ML-r²SCAN predicts that trigonal Au4P2O6 in P-3m1 (at T = 300 K) has a constant-volume heat capacity of 1.99 MJ/(m³ K).